Estimated by a model fitted to DFT

At the ML-predicted HSE06 level, a B_Si-Mg_Si pair in 4H-SiC (remark: shallow levels aren't counted) shows a (−/2−) level's depth below the conduction band minimum of 1.94 eV.
At the ML-estimated HSE06 level, a V_Si-Na_i pair in Si (remark: shallow levels aren't counted) shows a (−/2−) level's depth below the conduction band minimum of 0.14 eV.